Surrogate-model predictions

1. α-Al2O3 [R-3c], Ti on Al's site next to interstitial Cr: ML-predicted DFT-HSE06 E_b ((Ti_Al–Cr_i)^2+ formed from Ti_Al^+ + Cr_i^+, energy released on pairing) -0.03 eV
2. 4H-SiC, pair made of sodium at an interstitial site and a scandium atom occupying a silicon lattice site (Na_i–Sc_Si): estimated DFT-HSE06 E_b (n-type limit, E_F = E_c, energy released on pairing) 0.8 eV
3. hafnium oxide (HfO2) [#29], pair made of a native oxygen interstitial and a molybdenum atom occupying a hafnium lattice site (O_i–Mo_Hf): surrogate DFT-HSE06 E_b ((Mo_Hf–O_i)^- formed from Mo_Hf^+ + O_i^2-, energy released on pairing) 0.68 eV
4. m-ZrO2, pair made of chlorine at an interstitial site and a scandium atom occupying a zirconium lattice site (Cl_i–Sc_Zr): ML-predicted DFT-HSE06 E_b (Fermi level at the host's own trapped hole's level, energy released on pairing) 0.78 eV
5. cubic diamond (C), pair made of oxygen at an interstitial site and substitutional gallium (O_i–Ga_C): ML-DFT-HSE06 E_b (p-type limit, E_F = E_v, energy released on pairing) 2.71 eV
6. HfZrO4 [Pc], interstitial F next to interstitial N, an ordered alloy: surrogate DFT-HSE06 E_b ((F_i–N_i)^2+ formed from F_i^0 + N_i^2+, energy released on pairing) 1.16 eV
7. wurtzite GaN, pair made of an yttrium atom occupying a gallium lattice site and a cadmium atom occupying a gallium lattice site (YGa–CdGa): surrogate DFT-HSE06 E_b ((Cd_Ga–Y_Ga)^0 formed from Cd_Ga^0 + Y_Ga^0, energy released on pairing) 0.04 eV
8. alpha-quartz SiO2 [#154], pair made of hydrogen at an interstitial site and an oxygen monovacancy (H_i–V_O): surrogate DFT-HSE06 E_b (n-type limit, E_F = E_c, energy released on pairing) 0.14 eV
9. beta-Si3N4, pair made of a silicon monovacancy and a barium atom occupying a silicon lattice site (VSi–BaSi): ML-DFT-HSE06 E_b ((Ba_Si–V_Si)^- formed from Ba_Si^0 + V_Si^-, energy released on pairing) 3.82 eV
10. h-BN [#194], pair made of a fluorine atom occupying a nitrogen lattice site and a boron-on-nitrogen antisite (FN–BN): ML-predicted DFT-HSE06 E_b ((B_N–F_N)^+ formed from B_N^0 + F_N^+, energy released on pairing) 2 eV
11. zincite (ZnO), pair made of hydrogen at an interstitial site and a niobium atom occupying a zinc lattice site (H_i–Nb_Zn): surrogate DFT-HSE06 E_b (neutral pair from neutral constituents, energy released on pairing) -0.33 eV
12. monoclinic Ga2O3, pair made of a native oxygen interstitial and a rhenium atom occupying a gallium lattice site (O_i–Re_Ga): surrogate DFT-HSE06 E_b ((Re_Ga–O_i)^0 formed from Re_Ga^+ + O_i^-, energy released on pairing) 2.09 eV